Surrogate-model predictions

orthorhombic Ir<sub>3</sub>Si<sub>4</sub>(100)/monoclinic Ni<sub>3</sub>Sn<sub>4</sub>(100) by ML-estimated r²SCAN+rVV10 => W<sub>sep</sub> 2.8 J/m^2
hexagonal WN(10-10)/orthorhombic SnS(100) by ML-estimated r²SCAN+rVV10 (remark: this method failed a lab check: work of separation) => W<sub>sep</sub> 0.6 J/m^2
tetragonal CoSn<sub>2</sub>(101)/orthorhombic AgCuS(100) by ML-estimated r²SCAN+rVV10 (remark: this method failed a lab check: work of separation) => W<sub>sep</sub> 1 J/m^2
P63/mmc Re(10-10) on Fm-3m HfC(100) by ML-estimated r²SCAN+rVV10 => W<sub>sep</sub> 3.6 J/m^2
Pnma YCuS2(100) on P21/c ZrO2(111) by ML-estimated r²SCAN+rVV10 => W<sub>sep</sub> 1 J/m^2
interface between Pd(111) and NbC(001) (rock salt type) by ML-estimated r²SCAN+rVV10 (remark: this method has passed no lab check, and failed one on pairs that react) => W<sub>sep</sub> 3.2 J/m^2
P63/mmc C(0001) on P6422 TaSi2(0001) by ML-estimated r²SCAN+rVV10 => W<sub>sep</sub> 0.4 J/m^2
I-42d ZnSnP2(100) on Pnma K2SO4(001) by ML-estimated r²SCAN+rVV10 => W<sub>sep</sub> 0.2 J/m^2
tetragonal ZrH<sub>2</sub>(101)/cubic VH<sub>2</sub>(111) by ML-estimated r²SCAN+rVV10 => W<sub>sep</sub> 2.2 J/m^2
orthorhombic RuB<sub>2</sub>(001)/tetragonal CuGaSe<sub>2</sub>(101) by ML-estimated r²SCAN+rVV10 (remark: this method failed a lab check: work of separation) => W<sub>sep</sub> 2 J/m^2
CaFe2O4-type SrIn<sub>2</sub>O<sub>4</sub>(100)/cubic AlAs(110) by ML-estimated r²SCAN+rVV10 => W<sub>sep</sub> 1.8 J/m^2
I4/mmm HfH2(101) on Fm-3m YH2(111) by ML-estimated r²SCAN+rVV10 => W<sub>sep</sub> 1.4 J/m^2